Estimates for ideal, clean interfaces

surrogate r²SCAN+rVV10 gives orthorhombic Nb2B3(010)/orthorhombic AlO2H(100) (remark: this method failed a lab check: work of separation) a work of separation W_sep of 0.6 J/m2.
surrogate r²SCAN+rVV10 gives Fd-3m YPt2(111) on P63/mmc Sc2O2S(0001) (remark: this method failed a lab check: work of separation) a work of separation W_sep of 1.2 J/m2.
surrogate r²SCAN+rVV10 gives B2 PrMg(100)/orthorhombic SrNbO3(010) a work of separation W_sep of 2.8 J/m2.
surrogate r²SCAN+rVV10 predicts that cubic TiN(100)/orthorhombic PdSe2(001) (remark: this method failed a lab check: work of separation) has a work of separation W_sep of 1.3 J/m2.
surrogate r²SCAN+rVV10 predicts that a film of Al(111) on CrB-structured NbB(010) (remark: this method has passed no lab check, and failed one on pairs that react) has a work of separation W_sep of 3.5 J/m2.
surrogate r²SCAN+rVV10 gives Pmmn Cu3Sn(100) on Fd-3m MgAl2O4(100) (remark: this method failed a lab check: work of separation) a work of separation W_sep of 1.1 J/m2.
surrogate r²SCAN+rVV10 predicts that hexagonal Zr(10-11)/fcc Au(111) has a work of separation W_sep of 3.7 J/m2.
surrogate r²SCAN+rVV10 predicts that hexagonal WC(10-10)/orthorhombic CaAg(001) has a work of separation W_sep of 2.5 J/m2.
surrogate r²SCAN+rVV10 predicts that antifluorite Na2Te(110)/cubic Y2Ti2O7(110) has a work of separation W_sep of 0.7 J/m2.
surrogate r²SCAN+rVV10 gives tetragonal MgF2(100)/cubic AlAs(110) a work of separation W_sep of 0.6 J/m2.
surrogate r²SCAN+rVV10 predicts that hexagonal Cr2AlC(0001)/AlB2-type YSi2(10-11) has a work of separation W_sep of 3.7 J/m2.
surrogate r²SCAN+rVV10 gives fcc Ag(111)/cubic TiN(100) a work of separation W_sep of 1.3 J/m2.